Estimated by a model fitted to DFT

Q: What does ML-estimated r2SCAN+rVV10 give for Fm-3m SrO (100) on I4/mmm Ba2ZrS4 (001)?
A: The work of separation is 0.67 J/m².

Task: estimate the ML-estimated r2SCAN+rVV10 result for P2_1/c LaTaO4 (100) on R-3 ZnSnF6 (01-12).
Answer: work of separation 0.65 J/m²

Q: What does ML-estimated r2SCAN+rVV10 give for P-6m2 WC(10-11) on P4/mmm CoPt(101)?
A: The work of separation is 4.24 J/m².

Q: What does ML-estimated r2SCAN+rVV10 give for Pm-3m PrMg (100) on P4/nmm Ba2OTe (001) (remark: this method failed a lab check: work of separation)?
A: The work of separation is 0.43 J/m².